Estimates, from a fitted model

compound | ML-estimated energy gap [electron volts]
Cu2CdGeS2.7Se1.3 1.80
KSbSe1.9S0.1 [P-1] 1.48
Ba7Ga4Te13 1.27
Cu0.3Ag0.7AsPbS3 1.59
Cu2CdSn0.22Ge0.78S4 1.84
RbTb9(Ca2Se9)2 2.00
KP3 2.07
Pb0.4Ba0.024Ca0.276Sr0.3MoO4 3.50
Cd2.6Fe0.4Hg2S4Se [I-4m2] 1.56
Na3EuC6O15 3.33
Mo6HI11 1.58
YGa2TeCl7 3.58
Dy1.3Sm0.7S3 2.32
Mg2Si0.5Ge0.5O4 6.83
Ga0.13As1.87Se0.3 1.09
BaZnSe2 2.68
CaSi0.3Sn0.7N2 [R-3m] 2.64
Ba2Tb0.96Ce0.018Gd0.04NbO6.04 3.82
Sr3Ag6Ge3Bi4Se18 1.20
Sn0.3Zn0.7Se 1.63
TaCrS4 0.76
Mo0.53W0.47Se2 1.57
Ca2ZnO2F2 5.19
In0.3Ga0.65As0.35P0.7 1.83